The following values are all machine-learning estimates of the named functional's results, rather than calculations or measurements. Some random noise has been added.

Turning to Sr-ended SrZrO3(101) (orthorhombic perovskite structure) coated with RuAl(110), with Cl at 3/4 monolayer coverage at the boundary (remark: this method failed a lab check: a work of adhesion's change between two substrates), the ML-estimated r2SCAN+rVV10 work of separation after relaxation amounts to 1.2 J/m2.
[ML-estimated r2SCAN] The work of separation (relaxed separated slabs minus the joined interface, per unit area, with the impurity on its preferred side) for the Ag(001)/Si-ended A15-type V3Si(111) interface after the addition of Cr at a coverage of 3/4 ML (remark: not checked against measurements) is about 2.1 J/m².
Based on ML-estimated r2SCAN, the relaxed separation work for the W(110)-on-Nb2O5(111) (B-type pentoxide structure) interface carrying N at 4.0 atoms per nm² (remark: not checked against measurements) is estimated at about 0.9 J/m².
For a film of Nb(110) on Pb-ended PbTiO3(100) (tetragonal perovskite structure) with S at 0.22 monolayer coverage at the interface (remark: this method failed a lab check: a work of adhesion's change between two substrates), the interfacial work of separation (both surfaces relaxed, impurity retained by the one that binds it more strongly) expected from ML-estimated r2SCAN+rVV10 is about 0.54 J/m2.
The ML-estimated r2SCAN prediction for the separation energy per unit area (after relaxation, impurity kept on the side that minimizes the energy) of an interface holding 10.8 atoms of Al per square nanometre between Ti(0001) and BaO-ended BaZrO3(001) (cubic perovskite structure) (remark: not checked against measurements) is about 1.2 J/m².
The value we adopt for the ML-estimated r2SCAN+rVV10 relaxed separation work (lower of the values for leaving the impurity on the film or on the substrate) of RuO2(100) (rutile structure) coated with Ni(111), with 5.4 Cl atoms per square nanometre at the boundary (remark: this method has passed no lab check, and failed one on pairs that react) is about 0.99 J/m².
ML-estimated r2SCAN+rVV10 | Ag(001) on rutile-type IrO2(100) with S at 13.0 atoms per nm² trapped beneath the film (remark: this method has passed no lab check, and failed one on pairs that react) | relaxed interfacial work of separation | 1.6 J/m2
We consider the Ir(111)-on-rock salt-type SrO(110) interface carrying 12.5 atoms of Zr per square nanometre (remark: not checked against measurements), for which the ML-estimated r2SCAN work of adhesion (energy per area to part the interface into relaxed surfaces, leaving the impurity where the energy is lower) is 1.9 J/m².
The ML-estimated r2SCAN+rVV10 value of the work of adhesion (energy per area to part the interface into relaxed surfaces, leaving the impurity where the energy is lower) for CoSi2(111) (fluorite structure) covered first with B at 7.4 atoms per nm² and then with Bi(0001) (remark: this method has passed no lab check, and failed one on pairs that react) is 1.0 J/m².
Applied to the Co(0001)-on-PdCoO2(01-12) (delafossite structure) interface carrying 13.1 B atoms per square nanometre (remark: this method has passed no lab check, and failed one on pairs that react), ML-estimated r2SCAN+rVV10 gives the work of separation (relaxed, with the impurity staying on whichever surface gives the lower energy) as about 2.90 J/m2.
Note on the W(110)/TiSi-ended Mn5Si3-type Ti5Si3(10-11) interface after the addition of 0.56 ML of H (remark: not checked against measurements): relaxed film-substrate work of separation with ML-estimated r2SCAN is 2.9 J/m2.
In this work, the work of separation for Mo(110) on Y2Si2O7(110) (thortveitite structure) with Si at a dose of 3.8e14 cm^-2 trapped beneath the film (remark: this method failed a lab check: a work of adhesion's change between two substrates) at the ML-estimated r2SCAN+rVV10 level is about 1.0 J/m2.
